KPt₃Al₅ (Cmcm), (010) surface plane
functional: ML-DFT (PBEsol)
surface energy: 0.65 J/m2

InAu₆Ag (P4/mmm)
functional: ML-DFT (r2SCAN)
shear modulus: 17.8 GPa